Properties predicted by machine learning for known or invented materials (not simulated directly):

## Cr3Ru/amorphous ZrO2
ML-DFT-r2SCAN results
remark: a learned potential made the glass; this method failed a lab check
effective work function: 4.17 eV

## AlOs/amorphous HfO2
ML-DFT-r2SCAN results
remark: a learned potential made the glass; this method failed a lab check
effective work function: 3.75 eV

## ScW/amorphous SiO2
ML-DFT-r2SCAN results
remark: a learned potential made the glass; this method failed a lab check
effective work function: 3.32 eV

## Fe3Ti/amorphous Al2O3
ML-DFT-r2SCAN results
remark: a learned potential made the glass; this method failed a lab check
effective work function: 4.04 eV

## In3Hf on amorphous HfO2
ML-DFT-r2SCAN results
remark: a learned potential made the glass; this method failed a lab check
effective work function: 3.87 eV

## crystalline Mo3VN4/amorphous ZrO2, with 7 interfacial O atoms per nm²
ML-DFT-r2SCAN results
remark: a learned potential made the glass; this method failed a lab check
effective work function: 5.28 eV

## Tc/amorphous ZrO2
ML-DFT-r2SCAN results
remark: a learned potential made the glass; this method failed a lab check
effective work function: 4.23 eV

## Ti3La on amorphous SiO2
ML-DFT-r2SCAN results
remark: a learned potential made the glass; this method failed a lab check
effective work function: 3.16 eV

## crystalline Hf3TiN4/amorphous ZrO2
ML-DFT-r2SCAN results
remark: a learned potential made the glass; this method failed a lab check
effective work function: 3.51 eV

## Tl3W/amorphous Al2O3
ML-DFT-r2SCAN results
remark: a learned potential made the glass; this method failed a lab check
effective work function: 3.84 eV

## CdTa/amorphous Al2O3
ML-DFT-r2SCAN results
remark: a learned potential made the glass; this method failed a lab check
effective work function: 3.84 eV

## Bi3Pt/amorphous HfO2, with 2 interfacial O atoms per nm²
ML-DFT-r2SCAN results
remark: a learned potential made the glass; this method failed a lab check
effective work function: 4.81 eV

## Ru3Sb/amorphous Al2O3
ML-DFT-r2SCAN results
remark: a learned potential made the glass; this method failed a lab check
effective work function: 4.58 eV

## crystalline Zn3Ru on amorphous HfO2 with 4.5 O/nm² between them
ML-DFT-r2SCAN results
remark: a learned potential made the glass; this method failed a lab check
effective work function: 4.85 eV

## crystalline MoZr/amorphous ZrO2, with 2 interfacial O atoms per nm²
ML-DFT-r2SCAN results
remark: a learned potential made the glass; this method failed a lab check
effective work function: 3.63 eV

## crystalline Zr3ScN4 on amorphous HfO2
ML-DFT-r2SCAN results
remark: a learned potential made the glass; this method failed a lab check
effective work function: 3.40 eV

## Pd3W on amorphous SiO2
ML-DFT-r2SCAN results
remark: a learned potential made the glass; this method failed a lab check
effective work function: 4.47 eV

## Os3Pt/amorphous SiO2
ML-DFT-r2SCAN results
remark: a learned potential made the glass; this method failed a lab check
effective work function: 4.76 eV

## Al3Co/amorphous ZrO2
ML-DFT-r2SCAN results
remark: a learned potential made the glass; this method failed a lab check
effective work function: 3.65 eV

## Ca3La/amorphous HfO2
ML-DFT-r2SCAN results
remark: a learned potential made the glass; this method failed a lab check
effective work function: 3.23 eV

## crystalline PtRh/amorphous Al2O3
ML-DFT-r2SCAN results
remark: a learned potential made the glass; this method failed a lab check
effective work function: 5.41 eV

## Bi3Pt/amorphous SiO2
ML-DFT-r2SCAN results
remark: a learned potential made the glass; this method failed a lab check
effective work function: 3.97 eV

## crystalline V3Ag on amorphous ZrO2 with 7 O/nm² between them
ML-DFT-r2SCAN results
remark: a learned potential made the glass; this method failed a lab check
effective work function: 3.85 eV

## Y3Si/amorphous HfO2, with 7 interfacial O atoms per nm²
ML-DFT-r2SCAN results
remark: a learned potential made the glass; this method failed a lab check
effective work function: 3.29 eV

## largely disordered LaRe on amorphous HfO2 with 4.5 O/nm² between them
ML-DFT-r2SCAN results
remark: a learned potential made the glass; this method failed a lab check
effective work function: 3.31 eV

## Ba3Y/amorphous SiO2
ML-DFT-r2SCAN results
remark: a learned potential made the glass; this method failed a lab check
effective work function: 2.83 eV

## AgIn/amorphous HfO2
ML-DFT-r2SCAN results
remark: a learned potential made the glass; this method failed a lab check
effective work function: 3.96 eV

## W3Cu on amorphous HfSiO4 with 4.5 O/nm² between them
ML-DFT-r2SCAN results
remark: a learned potential made the glass; this method failed a lab check
effective work function: 4.72 eV

## Zr3Sr on amorphous Al2O3 with 2 O/nm² between them
ML-DFT-r2SCAN results
remark: a learned potential made the glass; this method failed a lab check
effective work function: 3.24 eV

## BaNi on amorphous ZrO2
ML-DFT-r2SCAN results
remark: a learned potential made the glass; this method failed a lab check
effective work function: 3.56 eV

## largely disordered Ti3Bi/amorphous HfO2, with 2 interfacial O atoms per nm²
ML-DFT-r2SCAN results
remark: a learned potential made the glass; this method failed a lab check
effective work function: 3.60 eV

## crystalline TiW/amorphous ZrO2
ML-DFT-r2SCAN results
remark: a learned potential made the glass; this method failed a lab check
effective work function: 3.72 eV